- monoclinic AsS2 (C2/m), 300 K: ML-r²SCAN+rVV10 phonon thermal conductivity κph in grains of size 100 nm 1.5 W/m-K
- triclinic Sc2Si2WO10 (P1), 300 K: ML-r2SCAN phonon thermal conductivity κph in grains of size 100 nm 3.2 W/m-K